Output of a DFT surrogate for real and hypothetical materials:

| Crystal | Method | Remark | Result |
|---|---|---|---|
| trigonal Ti$_6$O(0001) grown on rhombohedral KHoS$_2$(0001), lattice match 2 | ML-r²SCAN+rVV10 | this method failed a lab check | work of interfacial separation 0.28 J/m^2 |
| a-GeSbSe (atomic ratio Ge:Sb:Se = 14:34:52) | ML-r²SCAN with HSE06's shift | a learned potential made the glass; this method failed a lab check | estimated E$_g$ (Tauc) 0.99 eV |